Estimates for ideal, clean interfaces

Compound	Theory	Remark	Work of separation [J/m²]
δ-Ni$_{2}$Si(001)/orthorhombic CoGe$_{2}$(111)	ML-r2SCAN+rVV10	-	2.78
Ir(111) on TeO2(101) (paratellurite structure)	ML-r2SCAN+rVV10	this method failed a lab check: a work of adhesion's change between two substrates	0.87
Pbam Ti9Se2(010) on Fm-3m Rb2O(100)	ML-r2SCAN+rVV10	this method failed a lab check: work of separation	0.4
hexagonal Hf$_{5}$Al$_{3}$N(10$\bar{1}$0)/antifluorite K$_{2}$Te(110)	ML-r2SCAN+rVV10	this method failed a lab check: work of separation	0.86
hexagonal TaSi$_{2}$(10$\bar{1}$1)/fcc Pb(111)	ML-r2SCAN+rVV10	-	1.66
cubic AcH$_{2}$(111)/cubic Nb$_{3}$Pt(111)	ML-r2SCAN+rVV10	-	2.85
B2 TbMg(100)/cubic PdCu$_{3}$(111)	ML-r2SCAN+rVV10	-	3
P42/mnm ZnF2(100) on P63/m Si3N4(11-20)	ML-r2SCAN+rVV10	-	1.83
fcc Au(100)/cubic YSb(100)	ML-r2SCAN+rVV10	-	1.75
tetragonal CuAu(001)/orthorhombic RuB$_{2}$(110)	ML-r2SCAN+rVV10	-	3.54
monoclinic TaSb$_{2}$(20$\bar{1}$)/rhombohedral GeTe(11$\bar{2}$0)	ML-r2SCAN+rVV10	this method failed a lab check: work of separation	0.57
hexagonal Sc$_{5}$Si$_{3}$(0001)/cubic AlAs(111)B	ML-r2SCAN+rVV10	this method failed a lab check: work of separation	2.36
orthorhombic Cu$_{2}$GeTe$_{3}$(101)/pyrochlore Bi$_{2}$Ir$_{2}$O$_{7}$(111)	ML-r2SCAN+rVV10	-	1.45
MoSi2-type TaNi$_{2}$(001)/cubic MgTe$_{2}$(100)	ML-r2SCAN+rVV10	this method failed a lab check: work of separation	2.1
trigonal CaCd$_{2}$P$_{2}$(0001)/rhombohedral CaCN$_{2}$(01$\bar{1}$2)	ML-r2SCAN+rVV10	-	0.69
rhombohedral LiPb(11$\bar{2}$0)/wurtzite-derived Zn$_{2}$PN$_{3}$(100)	ML-r2SCAN+rVV10	this method failed a lab check: work of separation	0.96
fluorite ThO$_{2}$(111)/trigonal BiPO$_{4}$(0001)	ML-r2SCAN+rVV10	-	1.03
hexagonal FeSn(20$\bar{2}$1)/bcc V(110)	ML-r2SCAN+rVV10	-	3.53
R-3m RbTmO2(10-14) on P63/mmc MoSe2(0001)	ML-r2SCAN+rVV10	-	0.39
R-3 Mo3Te4(10-11) on Fm-3m PbF2(110)	ML-r2SCAN+rVV10	this method failed a lab check: work of separation	0.31
Pnma SrRuO3(010) on Im-3m Ir3Ge7(100)	ML-r2SCAN+rVV10	-	1.73
I41/a CaMoO4(112) on I222 Ag2BaSnS4(001)	ML-r2SCAN+rVV10	-	0.78
cubic AuZn(110)/tetragonal MgF$_{2}$(110)	ML-r2SCAN+rVV10	this method failed a lab check: work of separation	0.46
orthorhombic SrBi$_{2}$Ta$_{2}$O$_{9}$(100)/cubic CaS(100)	ML-r2SCAN+rVV10	-	1.16
orthorhombic ZrGe$_{2}$(010)/hexagonal YB$_{2}$(11$\bar{2}$0)	ML-r2SCAN+rVV10	-	2.86
orthorhombic LaYO$_{3}$(100)/tetragonal TlInTe$_{2}$(110)	ML-r2SCAN+rVV10	-	1
film of tetragonal YSi2 (001) on rhombohedral LiCoO2 (10-14)	ML-r2SCAN+rVV10	this method failed a lab check: work of separation	1.7
orthorhombic Na$_{2}$PtO$_{2}$(001)/orthorhombic Li$_{2}$PdO$_{2}$(001)	ML-r2SCAN+rVV10	-	1.31
orthorhombic KO(010)/cubic BP(100)	ML-r2SCAN+rVV10	-	3.31
hexagonal Tm(10$\bar{1}$0)/L12 NbIr$_{3}$(110)	ML-r2SCAN+rVV10	-	5.01
rosiaite-type PbSb$_{2}$O$_{6}$(10$\bar{1}$1)/orthorhombic Ta$_{3}$N$_{5}$(001)	ML-r2SCAN+rVV10	-	2.27
Fm-3m Cu(110) on Fm-3m SrSe(100)	ML-r2SCAN+rVV10	this method failed a lab check: work of separation	0.99